Values estimated by a neural network for known or invented materials.

Task: estimate the ML-r2SCAN meta-GGA result for Ge3TeSe2 (P3m1).
Answer: predicted band gap 0.65 eV

Q: What does ML-r²SCAN+rVV10 give for the (101) surface of Sr5P12Se5 (P21)?
A: The surface energy is 0.50 J/m².

Task: estimate the ML-HSE06 hybrid DFT result for a Zn antisite on the Sn site (Zn$_\text{Sn}$) in ZnSnS$_3$ (zinc tin sulfide) (C2/m, No. 12) (remark: further charges may be stable).
Answer: transition level above valence band (0/-1) 0.70 eV

Q: What does ML-r²SCAN+rVV10 give for monolayer SnSe2 on Ir(110)?
A: The unrelaxed work of separation is 4.90 J/m².

Q: What does ML-r2SCAN meta-GGA give for RuOsAl2Si (I4mm)?
A: The bulk modulus is 226 GPa.

Task: estimate the ML-PBEsol with spin–orbit coupling result for Y3Nb4BC5 (P-3m1).
Answer: resistivity at 300 K 47 μΩ cm

Task: estimate the ML-r²SCAN+rVV10, from the Fermi surface result for Nb$_{12}$InSb$_3$ (niobium indium antimonide) (Pmmm, No. 47).
Answer: mean plasma frequency 2.76 eV

Task: estimate the ML-r²SCAN with HSE06 band edges result for Hf5Ga3 on CdS(000-1) (remark: this method failed a lab check).
Answer: electron barrier 0.24 eV

Task: estimate the ML-r²SCAN with HSE06's shift result for melt-quenched amorphous Al$_{0.84}$Pb$_{0.16}$O$_{0.82}$N$_{0.4}$ (remark: a learned potential made the glass; this method failed a lab check).
Answer: predicted Tauc gap 3.64 eV

Task: estimate the ML-r2SCAN meta-GGA result for a neutral vacancy on the N sublattice (V$_\text{N}$) in La$_2$Si$_3$O$_3$N$_4$ (P$\bar{4}$2$_1$m, No. 113) (N-rich).
Answer: defect formation energy 4.90 eV

Task: estimate the ML-r²SCAN, with HSE06's ε∞ result for Al2MoO5 (C2/c).
Answer: static permittivity 15.9

Task: estimate the ML-HSE06 hybrid DFT result for a C-on-O substitution (C$_\text{O}$) in kieserite (MgSO$_4$·H$_2$O) (remark: further charges may be stable).
Answer: transition level above valence band (0/-1) 3.81 eV

Q: What does ML-r2SCAN meta-GGA give for amorphous Si53Sr31Ti16 oxide (remark: a learned potential made the glass)?
A: The formation energy is -3.12 eV/atom.

Q: What does ML-r²SCAN+rVV10 with HSE06 band edges give for single-layer ZrS$_3$ supported on PdTe$_2$ (remark: this method failed a lab check)?
A: The electron barrier is 0.25 eV.

Task: estimate the ML-r²SCAN+U result for ZnCoGe$_2$O$_6$ (P2$_1$/c, No. 14) (calculated at 300 K).
Answer: isotopically pure lattice thermal conductivity 4.6 W/(m K)

Q: What does ML-HSE06 hybrid DFT give for F vacancy in SrInSF (P4/nmm) (remark: further charges may be stable)?
A: The transition level above valence band (+1/0) is 1.22 eV.

Task: estimate the ML-r²SCAN+U result for Li$_7$Ni$_6$CO$_{17}$ (C2, No. 5).
Answer: mean electron mass 4.8 electron masses

Q: What does ML-r²SCAN+rVV10 give for Pb(001) on Sr-ended SrHfO3(010) (orthorhombic perovskite structure) (remark: this method failed a lab check)?
A: The work of separation is 0.49 J/m².

Task: estimate the ML-HSE06 hybrid DFT result for a (001)-oriented surface of C$_8$H$_5$F (P2$_1$, No. 4) (from the bulk band edges).
Answer: ionization potential 6.19 eV

Task: estimate the ML-HSE06 hybrid DFT result for Y on O's site in Sc2(SeO3)2(SeO4) (P21/c) (remark: further charges may be stable).
Answer: transition level above valence band (0/-1) 3.58 eV

Q: What does ML-r²SCAN+rVV10 give for melt-quenched amorphous B$_{52}$C$_{36}$H$_6$N$_6$ (mass density 3.148 g cm⁻³) (remark: a learned potential made the glass)?
A: The Young's modulus is 619 GPa.

Task: estimate the ML-r2SCAN meta-GGA result for Al$_2$RhO$_5$ (aluminum rhodium oxide) (P$\bar{1}$, No. 2).
Answer: bulk modulus 230 GPa

Task: estimate the ML model of the study of adsorption in HSE06+D4 (starting from r²SCAN's structures) result for a (110)-oriented surface of TiPt$_2$ intermetallic (Pmmm, No. 47).
Answer: adsorption energy of H by HSE06+D4 -0.67 eV

Q: What does ML-r²SCAN+rVV10 give for a (01$\bar{1}$5)-oriented surface of Li$_3$CaCuS$_3$ (lithium calcium copper sulfide) (R3m, No. 160)?
A: The ionization potential is 3.84 eV.

Q: What does ML-r2SCAN meta-GGA give for Ta$_6$Nb$_3$Au intermetallic (P6/mmm, No. 191)?
A: The plasma frequency is 3.21 eV.

Q: What does ML-r2SCAN meta-GGA give for a neutral vacancy on the Zr sublattice (V$_\text{Zr}$) in ZrAl intermetallic (P4mm, No. 99) (Zr-rich)?
A: The defect formation energy is 2.68 eV.

Q: What does ML-r2SCAN meta-GGA give for a-Co$_{45}$Zr$_{26}$Cu$_{15}$Al$_{14}$ (at.%) (remark: a learned potential made the glass; the modulus is about 15% above a fully relaxed glass's)?
A: The Young's modulus is 115 GPa.

Task: estimate the ML-r2SCAN meta-GGA result for W$_7$MoSe$_{16}$ (tungsten molybdenum selenide) (P$\bar{6}$m2, No. 187).
Answer: electronic permittivity 11.9

Task: estimate the ML model of a dielectric-dependent hybrid with spin–orbit coupling result for β-Al$_{0.75}$In$_{0.5}$Ga$_{0.75}$O$_3$/β-(Al$_x$Ga$_{1-x}$)$_2$O$_3$ (x = 0.125), strained to β-Al$_{0.5}$Ga$_{1.5}$O$_3$ (010) (remark: this method failed a lab check).
Answer: hole barrier from the first layer into the second 0.06 eV

Q: What does ML-r²SCAN+rVV10 with HSE06 band edges give for K$_2$Te(110) with a Pd$_3$Sn(100) overlayer (remark: this method failed a lab check)?
A: The electron barrier is 0.83 eV.

Q: What does ML-r2SCAN meta-GGA give for HfSnSe$_3$ (hafnium tin selenide) (P2$_1$/m, No. 11) (calculated at 300 K)?
A: The isotopically pure lattice thermal conductivity is 1.93 W/(m K).

Q: What does ML-r²SCAN and r²SCAN+rVV10 give for barium chloride (BaCl$_2$) (P4/nnc, No. 126)?
A: The electronic permittivity is 2.99.